Surrogate-model predictions for real and hypothetical materials (not simulated directly)

ML-r2SCAN meta-GGA run on orthorhombic YCa2Al [Cmcm] finished: Drude plasma energy ħΩ_p = 1.83 eV
ML-r2SCAN meta-GGA run on orthorhombic YPdPtIn5 [Imm2] finished: Drude plasma energy ħΩ_p = 4.40 eV
ML-r2SCAN meta-GGA run on hexagonal Zr8Al2GaAuN4 [P-6m2] finished: Drude plasma energy ħΩ_p = 3.11 eV
ML-r2SCAN meta-GGA run on monoclinic Y3Pt3Si [C2/m] finished: Drude plasma energy ħΩ_p = 2.92 eV
ML-r2SCAN meta-GGA run on orthorhombic SrPd2Al3 [Cmcm] finished: Drude plasma energy ħΩ_p = 3.64 eV
ML-r2SCAN meta-GGA run on tetragonal Zr8Zn5B12Pt8 [I41/amd] finished: Drude plasma energy ħΩ_p = 2.17 eV
ML-r2SCAN meta-GGA run on Sr3Pd2As4 [C2/m] finished: Drude plasma energy ħΩ_p = 2.78 eV
ML-r2SCAN meta-GGA run on tetragonal Zr2TaCoNi10 [P4/mmm] finished: Drude plasma energy ħΩ_p = 2.23 eV
ML-r2SCAN meta-GGA run on orthorhombic La7Co2Zn2 [Cmmm] finished: Drude plasma energy ħΩ_p = 2.32 eV
ML-r2SCAN meta-GGA run on monoclinic Al7InGa48Pd7Pt [C2/m] finished: Drude plasma energy ħΩ_p = 4.11 eV
ML-r2SCAN+rVV10 run on Cr2SnSe4 [Fd-3m] finished: Drude plasma energy ħΩ_p = 2.22 eV
ML-r2SCAN meta-GGA run on tetragonal Hf2Fe2Co2GeSi [P-4m2] finished: Drude plasma energy ħΩ_p = 2.84 eV
ML-r2SCAN meta-GGA run on orthorhombic La3Rh3Ga2 [Cmcm] finished: Drude plasma energy ħΩ_p = 2.59 eV
ML-r2SCAN meta-GGA run on simple cubic BaBiO3 finished: Drude plasma energy ħΩ_p = 4.01 eV
ML-r2SCAN meta-GGA run on Y12Al3GaFe32 [Pm] finished: Drude plasma energy ħΩ_p = 1.77 eV
ML-r2SCAN meta-GGA run on Y2AuGa2 [C2/m] finished: Drude plasma energy ħΩ_p = 2.79 eV